Surrogate-model predictions

## Hf₂Ge(211) (I4/mcm) with a Fe₂B(101) (I4/mcm) overlayer
estimated r²SCAN+rVV10 results
separation work: 3.67 J/m2

## I4/m Hf5Te4(110) on R-3m TlBiS2(10-14)
estimated r²SCAN+rVV10 results
remark: this method failed a lab check: work of separation
separation work: 0.87 J/m2

## P63/mmc SrIn2P2(10-10) on R-3m TlBiS2(10-14)
estimated r²SCAN+rVV10 results
separation work: 0.64 J/m2

## Pm-3m YAg(110) on P-3m1 PtTe2(0001)
estimated r²SCAN+rVV10 results
separation work: 1.75 J/m2

## CdF₂(110) (Fm3̄m) with a Nb₃Te₄(101̄0) (P6₃/m) overlayer
estimated r²SCAN+rVV10 results
remark: this method failed a lab check: work of separation
separation work: 1.3 J/m2

## Si(110) (Fd3̄m) with a Sb₂S₃(101) (Pnma) overlayer
estimated r²SCAN+rVV10 results
separation work: 1.31 J/m2

## ScPt₃(100) (Pm3̄m) with a Pt(111) (Fm3̄m) overlayer
estimated r²SCAN+rVV10 results
separation work: 4.47 J/m2

## BaPd(010) (Cmcm) with a SrRuO₃(010) (Pnma) overlayer
estimated r²SCAN+rVV10 results
separation work: 2.65 J/m2

## CaTiO₃(100) (Pnma) with a Mo₂C(010) (Pbcn) overlayer
estimated r²SCAN+rVV10 results
remark: this method failed a lab check: work of separation
separation work: 2.24 J/m2

## KAgO(110) (I4/mmm) with a Nb₄O₅(101) (P4₂/nmc) overlayer
estimated r²SCAN+rVV10 results
remark: this method failed a lab check: work of separation
separation work: 1.53 J/m2

## KCl(100) (Fm3̄m) with a LiH(100) (Fm3̄m) overlayer
estimated r²SCAN+rVV10 results
separation work: 0.16 J/m2

## ZnS(100) (F4̄3m) with a Na₂O(110) (Fm3̄m) overlayer
estimated r²SCAN+rVV10 results
separation work: 1.18 J/m2

## GaP(100) (F4̄3m) with a CaCd₂Sb₂(0001) (P3̄m1) overlayer
estimated r²SCAN+rVV10 results
separation work: 1.01 J/m2

## YF₃(111) (Pnma) with an InSb(110) (F4̄3m) overlayer
estimated r²SCAN+rVV10 results
separation work: 0.46 J/m2

## YSF(0001) (P6₃/mmc) with a Bi₂Se₃(0001) (R3̄m) overlayer
estimated r²SCAN+rVV10 results
separation work: 0.28 J/m2

## KAgO(101) (I4/mmm) with a LiGa(110) (Fd3̄m) overlayer
estimated r²SCAN+rVV10 results
remark: this method failed a lab check: work of separation
separation work: 0.74 J/m2

## CaGeN₂(110) (I4̄2d) with a ZnGa₂S₄(100) (I4̄) overlayer
estimated r²SCAN+rVV10 results
separation work: 0.51 J/m2

## Pnma PtSi(101) on Pnnm Zr2Se(100)
estimated r²SCAN+rVV10 results
separation work: 2.27 J/m2

## Co₂FeAl(110) (Fm3̄m) with a BaMoO₃(110) (Pm3̄m) overlayer
estimated r²SCAN+rVV10 results
separation work: 1.9 J/m2

## interface between CuZn(110) and Sc₂O₃(110)
estimated r²SCAN+rVV10 results
remark: this method failed a lab check: a work of adhesion's change between two substrates
ideal work of separation (W_sep): 0.94 J/m2

## BeSiN₂(010) (Pna2₁) with an Au(111) (Fm3̄m) overlayer
estimated r²SCAN+rVV10 results
remark: this method failed a lab check: work of separation
separation work: 1.2 J/m2

## FeRh(100) (Pm3̄m) with a PrMg₂(110) (Fd3̄m) overlayer
estimated r²SCAN+rVV10 results
separation work: 3.09 J/m2

## MgS(100) (Fm3̄m) with a PrScO₃(101) (Pnma) overlayer
estimated r²SCAN+rVV10 results
separation work: 1.13 J/m2

## RbBr(100) (Fm3̄m) with a Na(110) (Im3̄m) overlayer
estimated r²SCAN+rVV10 results
remark: this method failed a lab check: work of separation
separation work: 0.13 J/m2